{"formula": "Ag3Sn2Si3As6", "sg": "I-43m", "case": "Sn vacancy, in the growth that favours it most", "xc": "ML-r2SCAN with HSE06 band edges", "remark": "further charges may be stable", "defect formation energy at mid-gap [eV]": 0.4}
{"formula": "Ge₀.₂₆Si₀.₃₇Sb₀.₃₇ glass", "xc": "ML-r2SCAN with HSE06's shift", "remark": "a learned potential made the glass; this method failed a lab check", "predicted Tauc-plot optical bandgap [eV]": 0.5}
{"formula": "interface between Cu₃Au(111) and Ta-ended Ta₂N(101̄1)", "xc": "ML-r2SCAN+rVV10", "remark": "this method failed a lab check", "interface separation energy [J/m2]": 3.9}
{"formula": "KNaZnP₂O₇", "sg": "#14", "xc": "ML-DFT-HSE06", "clamped-ion dielectric permittivity ε(∞)": 2.3}
{"formula": "BaAu₂O₄", "sg": "#88", "case": "substitutional carbon impurity at the oxygen site (C(O))", "xc": "ML-DFT-HSE06", "remark": "further charges may be stable", "transition level ε(+/0) measured from the VBM [eV]": 1.1}
{"formula": "Mn4IrPt3", "sg": "I4/mmm", "case": "(301) surface", "xc": "ML-DFT-r2SCAN", "E_surf [J/m2]": 2.1}
{"formula": "DyTaB₄", "sg": "#191", "case": "(213̄1) surface", "xc": "ML-DFT-r2SCAN", "E_surf [J/m2]": 2.7}
{"formula": "Ba2HgO3", "sg": "R-3m", "case": "interstitial Ga", "xc": "an ML model of the study of a defect (r2SCAN, against HSE06's band edges)", "remark": "further charges may be stable", "mid-gap defect formation energy in the most favourable chemical-potential limit [eV]": 2.8}